Properties predicted by machine learning for real and hypothetical materials:

compound  functional  remark  valence band lineup (film measured from the substrate) [eV]
I-42d SiO2(110) on Pnma ThSe2(001)  ML-r2SCAN+rVV10 with HSE06 band edges  -  -4.0
orthorhombic BaI$_2$ (100)/kesterite Cu$_2$ZnSnS$_4$ (001) interface  ML-r2SCAN+rVV10 with HSE06 band edges  -  -1.4
orthorhombic BaI$_2$ (100)/c-BN (100) interface  ML-r2SCAN+rVV10 with HSE06 band edges  -  0.3
tetragonal BiOF (001)/cubic ZnGa$_2$O$_4$ (100) interface  ML-r2SCAN+rVV10 with HSE06 band edges  -  0.6
Pnma GdGaO3(100) on F-43m LiZnN(110)  ML-r2SCAN+rVV10 with HSE06 band edges  4f levels left out  -2.9
P21/c LaTaO4(001) on Fm-3m PbSe(100), fit 2  ML-r2SCAN+rVV10 with HSE06 band edges  -  -3.0
antifluorite K$_2$S (111)/rhombohedral NaInSe$_2$ (10$\bar{1}$4) interface  ML-r2SCAN+rVV10 with HSE06 band edges  -  0.3
orthorhombic Zr$_3$N$_4$ (101)/tetragonal TlAlF$_4$ (001) interface  ML-r2SCAN+rVV10 with HSE06 band edges  -  2.7
Pm-3m Ca3BiN(100) on I-42m Ag2BaGeS4(001), fit 2  ML-r2SCAN+rVV10 with HSE06 band edges  -  1.7
cubic CdSe (110)/trigonal Si$_3$N$_4$ (10$\bar{1}$0) interface  ML-r2SCAN+rVV10 with HSE06 band edges  -  0.8
tetragonal InGaAs$_2$ (100) [zincblende (110)]/cubic PtP$_2$ (100) interface  ML-r2SCAN+rVV10 with HSE06 band edges  -  0.3
tetragonal PrOBr (001)/cubic AlP (100) interface  ML-r2SCAN+rVV10 with HSE06 band edges  4f levels left out  -2.2
hexagonal InN (10$\bar{1}$0)/antifluorite Na$_2$O (111) interface  ML-r2SCAN+rVV10 with HSE06 band edges  -  0.9
perovskite GdGaO$_3$ (100)/trigonal BaZnO$_2$ (10$\bar{1}$0) interface  ML-r2SCAN+rVV10 with HSE06 band edges  4f levels left out  -1.1
hexagonal BN (0001)/scheelite CaWO$_4$ (001) interface  ML-r2SCAN+rVV10 with HSE06 band edges  -  1.9
olivine-type BeAl$_2$O$_4$ (100)/orthorhombic Rh$_2$O$_3$ (100) interface  ML-r2SCAN+rVV10 with HSE06 band edges  -  -1.4